Crystal & Symmetry & Functional & Highest longitudinal-optic (LO) polar mode frequency [cm⁻¹] \\
\hline
ZnY2K4SiH2S8 & P-1 & ML-r2SCAN+rVV10 and r2SCAN & 1987 \\
SrZnP3SeN5O & C2/m & ML-r2SCAN meta-GGA & 1278 \\